{"formula": "Ga in Cu at 650 K", "xc": "ML-r²SCAN", "grain-boundary segregation free energy ΔG_seg [eV]": -0.23}
{"formula": "Mg in the Ta matrix (T = 400 K)", "xc": "ML-r²SCAN", "grain-boundary segregation free energy ΔG_seg [eV]": -0.64}